# Approximate values from a learned model for known or invented materials

compound & space group & theory & remark & result \\
\hline
PaBe31FePO37 & P21 & ML-r2SCAN & without LO-TO splitting & maximum zone-center phonon frequency (no LO-TO splitting) 1079 1/cm \\
amorphous As20Sb17Se63 & - & ML-HSE06 & a learned potential made the glass & predicted Eg excluding tail states 1.92 eV \\
Cs2InBr5 & I4mm & ML-r2SCAN+rVV10 & - & predicted band gap 2.91 eV \\
Mg4CdSe5 & Cmc21 & ML-r2SCAN, quasi-harmonic to first order & - & mean linear thermal expansion coefficient at 300 K from r2SCAN 5.5 ppm/K \\
Ba2ZnSeO6 & Fm-3m & ML-HSE06 & - & high-frequency relative permittivity 4.31 \\
Hf2Zr3Al4 (10-13) & P-3m1 & ML-r2SCAN & - & r²SCAN adsorption energy of H -1.30 eV \\
C15H11ClN2O3 & P-1 & ML-r2SCAN+rVV10 & - & formation energy from the elements -0.15 eV per atom \\
amorphous La81Al11Hf8 oxide & - & ML-r2SCAN+rVV10 & a learned potential made the glass & formation energy E_f -3.66 eV per atom \\